These calculated values have been blurred a little, so none is exact

monoclinic hafnium dioxide, Ta incorporated on the Hf sublattice paired with Y incorporated on the Hf sublattice / approximate HSE06 / pairing energy for (Ta_Hf–Y_Hf)• from Ta_Hf• + Y_Hf× (> 0 is attractive) -0.21 eV
gallium(III) arsenide, As antisite on the Ga site paired with B incorporated on the Ga sublattice / approximate HSE06 / pairing energy for (As_Ga–B_Ga)•• from As_Ga•• + B_Ga× (> 0 is attractive) -0.15 eV